"BiAg3S3 (space group R3c)","ML-estimated microhardness","120 HV"